# Surrogate-model predictions for possibly hypothetical materials

We ran ML-r2SCAN meta-GGA on the Mo host with Tl solute at T = 750 K and found that its free energy of grain boundary segregation is -1.33 eV.
When Al2VPO8 [P2_1] is calculated with ML-r2SCAN+U, the modulus of rigidity is 48.8 GPa.
We ran ML-r2SCAN+rVV10 on ordered Mg1.5Zn0.5BeTe2S [P2_1] (remark: without LO-TO splitting) and found that its ω_max(Γ) is 486 cm^-1.
We ran ML-r2SCAN+rVV10 on the (1 2 1) face of SmInS3 [Pnma] and found that its E_surf is 0.78 J/m^2.
We ran ML-r2SCAN meta-GGA on the interface between TiB and GaN(0001) and found that its interfacial energy is -0.36 J/m^2.
When MnCd4Al8Ge3As16 [I-4m2] is calculated with ML-r2SCAN+rVV10, the incompressibility is 68 GPa.
We ran ML-r2SCAN and HSE06 on AgSr3OsO6 [R-3c] and found that its ε_inf is 4.39.
We ran ML-r2SCAN+rVV10 on 1T-TaSe2/SnO monolayer and found that its unrelaxed work of separation W_sep is 0.24 J/m^2.